Surrogate-model predictions for possibly hypothetical materials (not first-principles results)

We ran ML-r2SCAN on Cr2Mn3V4 (P-3m1, no. 164) and found that its plasma frequency is 3.19 eV. We ran ML-PBEsol on the (100) GeN2V5 surface (Amm2, no. 38) and found that its work function is 3.92 eV.